Compound & Symmetry & Functional & Optical dielectric constant \\
\hline
Al$_{5}$LiSe$_{8}$ & P-42m & ML-r²SCAN and r²SCAN+rVV10 & 5.22 \\